These calculated values have been blurred a little, so none is exact.

Note on MoSi2N4 on HfNI: conduction band discontinuity ΔEc (positive if higher in MoSi2N4) with approximate r²SCAN+rVV10 with HSE06 band edges is 0.48 eV.
Density functional theory with approximate r²SCAN+rVV10 with HSE06 band edges puts the conduction band discontinuity ΔEc (positive if higher in YOBr) for a bilayer with YOBr on top of In2Se3-oct at about 3.07 eV.
System: a bilayer with WSSe on top of MoO3 (remark: unreliable, as it has next to no gap); functional: approximate r²SCAN+rVV10 with HSE06 band edges; conduction band discontinuity ΔEc (positive if higher in WSSe): about 1.8 eV.
The approximate r²SCAN+rVV10 with HSE06 band edges conduction band discontinuity ΔEc (positive if higher in BiOCl) for a bilayer with BiOCl on top of WTe2 (remark: unreliable, as it has next to no gap) is about -0.78 eV.
For the conduction band discontinuity ΔEc (positive if higher in CdCl2) of a bilayer with CdCl2 on top of SnS, approximate r²SCAN+rVV10 with HSE06 band edges yields -0.1 eV.
Going by approximate r²SCAN+rVV10 with HSE06 band edges, the conduction band discontinuity ΔEc (positive if higher in SnSe2) for a bilayer with SnSe2 on top of SnS (remark: unreliable, as it has next to no gap) should be -0.9 eV.
Estimated conduction band discontinuity ΔEc (positive if higher in WTeS) for a bilayer with WTeS on top of MgPSe3 (approximate r²SCAN+rVV10 with HSE06 band edges): -0.7 eV.
The table lists the approximate r²SCAN+rVV10 with HSE06 band edges conduction band discontinuity ΔEc (positive if higher in In2Se3-down) for In2Se3-down on In2Se3-up (remark: unreliable, as it has next to no gap) as 0.9 eV.
Entry for a bilayer with MoSTe on top of WSe2: approximate r²SCAN+rVV10 with HSE06 band edges conduction band discontinuity ΔEc (positive if higher in MoSTe) = about 0.32 eV.
For a bilayer with SnO on top of HfSeS, the approximate r²SCAN+rVV10 with HSE06 band edges conduction band discontinuity ΔEc (positive if higher in SnO) is about 2.3 eV.
According to approximate r²SCAN+rVV10 with HSE06 band edges, the conduction band discontinuity ΔEc (positive if higher in ZrSeS) for ZrSeS on WSSe equals -1.4 eV.
Within approximate r²SCAN+rVV10 with HSE06 band edges, the conduction band discontinuity ΔEc (positive if higher in MoTeSe) for a bilayer with MoTeSe on top of MoSeTe comes to -0.04 eV.
We consider a bilayer with W0.75Mo0.25Te2 on top of WTeS, for which the approximate r²SCAN+rVV10 with HSE06 band edges conduction band discontinuity ΔEc (positive if higher in Mo0.25W0.75Te2) is about 0.46 eV.
The conduction band discontinuity ΔEc (positive if higher in SnS) obtained with approximate r²SCAN+rVV10 with HSE06 band edges for a bilayer with SnS on top of ZrNI is 1.48 eV.
With the approximate r²SCAN+rVV10 with HSE06 band edges functional, the conduction band discontinuity ΔEc (positive if higher in PtSe2) for a bilayer with PtSe2 on top of HfS2 works out to about 0.9 eV.
